Estimated by a model fitted to DFT

Q: What does ML-HSE06 give for In on Hf's site next to Ni on Hf's site in monoclinic HfO2?
A: The charge-conserving binding energy for In_Hf(-1) + Ni_Hf(-3) → In_Hf–Ni_Hf(-4) is -0.4 eV.

Q: What does ML-predicted HSE06 give for the Ca_Al-O_Al pair in α-Al2O3?
A: The reaction energy gain for Ca_Al(-1) + O_Al(-1) → Ca_Al–O_Al(-2) is 0.74 eV.

Q: What does ML-estimated HSE06 give for the Be_B substitutional defect and the Y-on-B substitution side by side in bulk hexagonal BN?
A: The binding energy of the complex formed via Be_B(-1) + Y_B(+1) → Be_B–Y_B(0) is 1.55 eV.

Q: What does ML-r2SCAN give for Zr on Si moving with a neighbouring V_Si in the -2 charge state in Si (diamond-cubic)?
A: The rate-limiting migration barrier is 2.23 eV.

Task: estimate the ML-HSE06 result for interstitially diffusing Si with charge +2 in CaF2 (fluorite-type).
Answer: rate-limiting migration barrier 1.45 eV

Task: estimate the ML-estimated r2SCAN result for interstitial Cu atoms [-1] in C (Fd-3m) (diamond-cubic).
Answer: migration barrier 4.45 eV

Task: estimate the surrogate HSE06 result for one Sr atom in place of a host Mg atom as a nearest neighbour of Ti substituting for Mg in MgO (Fm-3m).
Answer: complex binding energy for total charge 0 0.13 eV

Task: estimate the surrogate HSE06 result for the nearest-neighbour configuration of Fe occupying one Zr site and interstitial Zr in monoclinic ZrO2.
Answer: fixed-charge binding energy for Fe_Zr(-2) + Zr_i(+2) → Fe_Zr–Zr_i(0) 2.16 eV

Task: estimate the ML-HSE06 result for Be on Zr's site next to Sr on Zr's site in HfZrO4 (Pc) (an ordered alloy) (remark: shallow levels aren't counted).
Answer: transition level for 0/-1 relative to the VBM 1.35 eV

Q: What does ML-HSE06 give for the Ca_Ga-Na_Ga pair in zinc-blende GaAs?
A: The binding energy (positive if they attract) (Ca_Ga(-1) + Na_Ga(0) + h⁺ → Ca_Ga–Na_Ga(0)) is 0.39 eV.

Q: What does ML-estimated HSE06 give for a complex of an interstitial Na atom and interstitial Na at nearest-neighbour separation in 4H-SiC?
A: The binding energy in the neutral charge state is -0.02 eV.

Q: What does estimated HSE06 give for the F-on-Ge substitution in the first coordination shell of a single Sc atom replacing Si in zinc-blende SiGe (F-43m) (an ordered alloy)?
A: The complex binding energy for total charge -2 is 1.51 eV.

Q: What does ML-HSE06 give for the 1NN complex of Mn substituting for Al with the Mn-on-Al substitution in wurtzite AlN?
A: The neutral complex dissociation energy is 0.52 eV.

Q: What does surrogate HSE06 give for Ca in place of one Ga atom paired with a Ga vacancy in β-Ga2O3?
A: The binding energy in the neutral charge state is 1.84 eV.

Q: What does estimated r2SCAN give for Mn on interstitial sites, q = +1 in ZnTe (zinc-blende)?
A: The energy barrier for diffusion (excluding formation) is 0.47 eV.

Q: What does surrogate HSE06 give for interstitial S diffusion in LiTaO3 (R3c) (rhombohedral, charge +2)?
A: The kinetic barrier to long-range diffusion is 1.28 eV.

Task: estimate the estimated r2SCAN result for interstitially diffusing Ga [-1] in hafnon, HfSiO4.
Answer: diffusion barrier 0.52 eV

Task: estimate the ML-HSE06 result for diffusing Ta interstitials with charge +3 in TiO2 (anatase).
Answer: migration barrier 1.79 eV

Q: What does ML-estimated HSE06 give for the Al_Si-Y_Zr pair in zircon, ZrSiO4 (remark: shallow levels aren't counted)?
A: The transition level above valence band (0/-1) is 0.57 eV.

Task: estimate the surrogate r2SCAN result for C on O moving with a neighbouring V_O carrying total charge +2 in GeO2 (P3121) (α-quartz).
Answer: migration barrier 2.62 eV

Task: estimate the estimated HSE06 result for one Ca atom in place of a host In atom and a single O interstitial on neighbouring sites in bixbyite In2O3 (remark: shallow levels aren't counted).
Answer: thermodynamic charge transition level (+2/+1) from the valence band 0.18 eV

Q: What does surrogate r2SCAN give for interstitial Cu atoms [+2] in SiO2 (P3221) (α-quartz)?
A: The kinetic barrier to long-range diffusion is 0.12 eV.

Q: What does ML-r2SCAN give for C_P bound to a nearest-neighbour P vacancy, q = +2 in GaP (zinc-blende)?
A: The kinetic barrier to long-range diffusion is 2.46 eV.

Task: estimate the surrogate HSE06 result for B migration by the interstitial mechanism in Y2O3 (Ia-3) (bixbyite, charge -1).
Answer: hopping barrier for long-range diffusion 1.79 eV

Q: What does surrogate HSE06 give for a Cu_i interstitial beside fluorine on the nitrogen site in wurtzite GaN (P63mc) (remark: shallow levels aren't counted)?
A: The thermodynamic charge transition level (+3/+1) from the valence band is 1.63 eV.

Task: estimate the estimated HSE06 result for the 1NN complex of Mg on the In sublattice with substitutional Ca on the In site in zinc-blende InP (remark: shallow levels aren't counted).
Answer: E_C − ε(-1/-2) 1.05 eV

Q: What does surrogate HSE06 give for a complex of P on the Al site and a vacancy on the As site in zinc-blende AlAs?
A: The pair binding energy (P_Al(0) + v_As(-1) → P_Al–v_As(-1)) is 1.46 eV.

Task: estimate the ML-estimated HSE06 result for Si on Ga's site next to a vacancy of In in crystalline InGaZnO4, with Ga and Zn ordered in rows (remark: shallow levels aren't counted).
Answer: location of ε(+1/-1) above the valence band edge 1.08 eV